Estimates, from a fitted model

# ML-estimated bandgap [electron-volts]; ML-estimated Debye temperature Θ_D [K]
TePBr = 1.8, 160
La0.15Tb0.85AgO2 [P21/c] = 3.3, 270
Y0.2Tm0.8CoO3 (yttrium thulium cobalt oxide) = 1.5, 500
CaZn0.4Co0.6SO = 2.0, 330
Eu(LuTe2)2 = 1.2, 170
LaYFe2O6 (lanthanum yttrium iron oxide) = 2.0, 490
NaHoS2O6 [Pbca] = 5.9, 350
Ba0.2Sr0.8ZnO2 (barium strontium zinc oxide) = 3.9, 380
CaHfMo2O9 (calcium hafnium molybdenum oxide) = 3.4, 340
B0.99Al0.01As [F-43m, No. 216] = 1.8, 650
MgY2Te4 (magnesium yttrium telluride) [Pnma, No. 62] = 1.7, 190
SrPt(SeO3)2 [C2/c, No. 15] = 2.7, 240
TiCo0.86Ni0.14O3 (titanium cobalt nickel oxide) [R-3, No. 148] = 2.2, 570
Ba0.94Sr0.06V4O9 (barium strontium vanadium oxide) = 1.2, 430
Ba0.9Ca0.1PtF6 (barium calcium platinum fluoride) = 3.5, 230
YbAs2GaO8 = 3.9, 400
Sr3Ho2(PS4)4 = 3.1, 260
Zn0.22Hg0.78Se = 0.39, 160
Zr3O4 = 0.46, 540
Sn0.54Ge0.46Se = 1.0, 190
SiNdTe3 = 1.1, 180
Mg2FeClO3 = 2.3, 480
KN(IO3)4 = 3.5, 210
Cd12Si17(Al4O29)2 = 5.4, 570
Ga1.39Sb0.61Te0.3 = 0.64, 250
K2Cd(TiSe3)2 = 1.1, 180
Sr3V6In2Ni3O24 = 2.1, 410
CsCd4In5S12 (cesium cadmium indium sulfide) = 2.4, 210
In0.18Ga0.82As = 1.2, 310
EuCdGe0.6Pd0.4Se4 = 1.5, 190
Ca6Ta4Nb6O31 (calcium tantalum niobium oxide) = 3.8, 460
RbBr0.4I0.6 = 5.9, 120